Neural-network predictions for materials that may not exist (not simulated directly)

ML-r2SCAN+rVV10 run on In(101) on CrB-structured YSi(010) (remark: this method failed a lab check) finished: interfacial work of separation = 1.60 J/m²
ML-r2SCAN+rVV10 run on Al(111) on MnP-structured NiGe(011) (remark: this method failed a lab check) finished: interfacial work of separation = 2.01 J/m²
ML-r2SCAN+rVV10 run on Rh(111) on Ti-terminated 312 MAX-structured Ti3AlC2(0001) (remark: this method failed a lab check) finished: interfacial work of separation = 6.10 J/m²
ML-r2SCAN+rVV10 run on La(001) on Zr-terminated orthorhombic perovskite-structured SrZrO3(010) (remark: this method failed a lab check) finished: interfacial work of separation = 1.84 J/m²
ML-r2SCAN+rVV10 run on Sr(001) on LaAlO3(11−20) (rhombohedral perovskite structure) (remark: this method failed a lab check) finished: interfacial work of separation = 0.97 J/m²
ML-r2SCAN+rVV10 run on Sr(111) on CuAl2-structured Ni2B(101) (remark: this method failed a lab check) finished: interfacial work of separation = 2.50 J/m²
ML-r2SCAN+rVV10 run on Sr(111) on V-ended V2AlC(0001) (211 MAX structure) (remark: this method failed a lab check) finished: interfacial work of separation = 2.05 J/m²
ML-r2SCAN+rVV10 run on Ba(110) on paratellurite-structured TeO2(101) (remark: this method failed a lab check) finished: interfacial work of separation = 3.26 J/m²
ML-r2SCAN+rVV10 run on Na(110) on ruthenium diboride-structured RuB2(210) (remark: this method failed a lab check) finished: interfacial work of separation = 1.75 J/m²
ML-r2SCAN+rVV10 run on Os(0001) on A-type sesquioxide-structured La2O3(0001) (remark: this method failed a lab check) finished: interfacial work of separation = 1.27 J/m²
ML-r2SCAN+rVV10 run on Re(0001) on rock salt-structured TaC(001) (remark: this method failed a lab check) finished: interfacial work of separation = 3.78 J/m²
ML-r2SCAN+rVV10 run on Rh(001) on TiSi2(001) (C54 type) (remark: this method failed a lab check) finished: interfacial work of separation = 5.50 J/m²
ML-r2SCAN+rVV10 run on CuAu(101) on N-ended Ti3AlN(111) (antiperovskite structure) (remark: this method failed a lab check) finished: interfacial work of separation = 2.69 J/m²
ML-r2SCAN+rVV10 run on Cu(111) on MoSi-terminated A15-structured Mo3Si(001) (remark: this method failed a lab check) finished: interfacial work of separation = 3.44 J/m²
ML-r2SCAN+rVV10 run on Ag(111) on wurtzite-structured GaN(11−20) (remark: this method failed a lab check) finished: interfacial work of separation = 1.24 J/m²
ML-r2SCAN+rVV10 run on In(101) on β-YF3-structured YF3(111) (remark: this method failed a lab check) finished: interfacial work of separation = 0.36 J/m²